# Surrogate-model predictions for real and hypothetical materials

Q: What does ML-r2SCAN with HSE06 band edges give for a Hg atom occupying an Al lattice site (Hg_Al) in monoclinic SrAl2O4 (growth conditions giving the lowest defect formation energy) (remark: further charges may be stable)?
A: The defect formation energy at the valence band maximum (q = +1) is 1.8 eV.